ML-r²SCAN+rVV10 with HSE06 band edges predicts that the Te(101̄0)/ZnO(101̄0) interface has a valence band offset of Te with respect to ZnO of 1.84 eV.

ML-r²SCAN+rVV10 with HSE06 band edges gives the HfS₂(0001)/BiO₂(111) interface a valence band offset of HfS₂ with respect to BiO₂ of 1.31 eV.

ML-r²SCAN+rVV10 with HSE06 band edges gives the K₂O(110)/Mg₂Ge(110) interface a valence band offset of K₂O with respect to Mg₂Ge of -2.75 eV.

ML-r²SCAN+rVV10 with HSE06 band edges predicts that the PtS₂(0001)/CuGaS₂(101) interface has a valence band offset of PtS₂ with respect to CuGaS₂ of -0.03 eV.

ML-r²SCAN+rVV10 with HSE06 band edges gives the BaF₂(110)/InF₃(011̄2) interface, lattice match 2 a valence band offset of BaF₂ with respect to InF₃ of 2.55 eV.

ML-r²SCAN+rVV10 with HSE06 band edges predicts that the KF(100)/CuScO₂(112̄0) interface has a valence band offset of KF with respect to CuScO₂ of -4.75 eV.

ML-r²SCAN+rVV10 with HSE06 band edges gives I-42d MgGeAs2(110) on P63mc MgTe(10-10) a valence band offset of MgGeAs₂ with respect to MgTe of 0.67 eV.

ML-r²SCAN+rVV10 with HSE06 band edges predicts that the MgTe₂(110)/cubic CdSe(110) interface, lattice match 2 has a valence band offset of MgTe₂ with respect to CdSe of 0.58 eV.

ML-r²SCAN+rVV10 with HSE06 band edges gives Pnma YAlO3(001) on I4/mmm Sr2TiO4(001) a valence band offset of YAlO₃ with respect to Sr₂TiO₄ of -0.54 eV.

ML-r²SCAN+rVV10 with HSE06 band edges predicts that the CaHI(001)/BaSnO₃(110) interface has a valence band offset of CaHI with respect to BaSnO₃ of 1.06 eV.

ML-r²SCAN+rVV10 with HSE06 band edges predicts that the PbTe(100)/RuSi(100) interface has a valence band offset of PbTe with respect to RuSi of -0.21 eV.

ML-r²SCAN+rVV10 with HSE06 band edges gives the KCl(100)/SrO(100) interface a valence band offset of KCl with respect to SrO of -2.30 eV.

ML-r²SCAN+rVV10 with HSE06 band edges gives P42/mnm SnO2(100) on I4/mmm Pr2O2Te(101) (remark: 4f levels left out) a valence band offset of SnO₂ with respect to Pr₂O₂Te of -3.53 eV.

ML-r²SCAN+rVV10 with HSE06 band edges predicts that the Cu₂SnS₃(010)/LaTaO₄(001) interface, lattice match 2 has a valence band offset of Cu₂SnS₃ with respect to LaTaO₄ of 2.85 eV.

ML-r²SCAN+rVV10 with HSE06 band edges gives the BaF₂(111)/AlP(110) interface a valence band offset of BaF₂ with respect to AlP of -5.15 eV.

ML-r²SCAN+rVV10 with HSE06 band edges predicts that P63mc CdS(11-20) on Ia-3 Y2O3(110) has a valence band offset of CdS with respect to Y₂O₃ of 0.94 eV.

ML-r²SCAN+rVV10 with HSE06 band edges predicts that Fm-3m LiF(100) on Pnma YScO3(100) has a valence band offset of LiF with respect to YScO₃ of -3.37 eV.

ML-r²SCAN+rVV10 with HSE06 band edges predicts that the NaInSe₂(101̄4)/NaBr(100) interface has a valence band offset of NaInSe₂ with respect to NaBr of 1.46 eV.

ML-r²SCAN+rVV10 with HSE06 band edges gives the CsAu(100)/hexagonal Si₃N₄(0001) interface a valence band offset of CsAu with respect to Si₃N₄ of 0.56 eV.

ML-r²SCAN+rVV10 with HSE06 band edges gives the tetragonal BaTiO₃(210)/CaCN₂(011̄2) interface a valence band offset of BaTiO₃ with respect to CaCN₂ of -0.65 eV.

ML-r²SCAN+rVV10 with HSE06 band edges predicts that the TlBiS₂(0001)/RuAs₂(010) interface, lattice match 2 has a valence band offset of TlBiS₂ with respect to RuAs₂ of 0.78 eV.

ML-r²SCAN+rVV10 with HSE06 band edges predicts that the BaF₂(110)/tetragonal BaTiO₃(100) interface has a valence band offset of BaF₂ with respect to BaTiO₃ of -2.63 eV.

ML-r²SCAN+rVV10 with HSE06 band edges predicts that the LaCuOS(101)/In₂O₃(100) interface has a valence band offset of LaCuOS with respect to In₂O₃ of 2.39 eV.

ML-r²SCAN+rVV10 with HSE06 band edges gives the ZnO(101̄0)/SnO₂(100) interface, lattice match 3 a valence band offset of ZnO with respect to SnO₂ of 1.05 eV.

ML-r²SCAN+rVV10 with HSE06 band edges gives the PdS₂(001)/TiO₂(100) (P4₂/mnm) interface a valence band offset of PdS₂ with respect to TiO₂ of 2.61 eV.

ML-r²SCAN+rVV10 with HSE06 band edges predicts that the Te(101̄0)/monoclinic BiVO₄(110) interface, lattice match 3 has a valence band offset of Te with respect to BiVO₄ of 1.95 eV.

ML-r²SCAN+rVV10 with HSE06 band edges gives the Ag₂GeS₃(110)/Cu₃TaSe₄(110) interface a valence band offset of Ag₂GeS₃ with respect to Cu₃TaSe₄ of -0.38 eV.

ML-r²SCAN+rVV10 with HSE06 band edges predicts that the monoclinic ZrO₂(110)/ZnF₂(101) interface has a valence band offset of ZrO₂ with respect to ZnF₂ of 1.63 eV.

ML-r²SCAN+rVV10 with HSE06 band edges predicts that the GaF₃(011̄2)/RhF₃(011̄2) interface has a valence band offset of GaF₃ with respect to RhF₃ of -3.11 eV.

ML-r²SCAN+rVV10 with HSE06 band edges gives Pnma GdScO3(110) on Fm-3m GeTe(110) (remark: 4f levels left out) a valence band offset of GdScO₃ with respect to GeTe of -3.55 eV.

ML-r²SCAN+rVV10 with HSE06 band edges gives Pna21 ZnCl2(010) on P63mc PbI2(0001) [4H polytype] a valence band offset of ZnCl₂ with respect to PbI₂ of -2.14 eV.

ML-r²SCAN+rVV10 with HSE06 band edges predicts that the ZnAl₂O₄(110)/LiF(100) interface has a valence band offset of ZnAl₂O₄ with respect to LiF of 2.23 eV.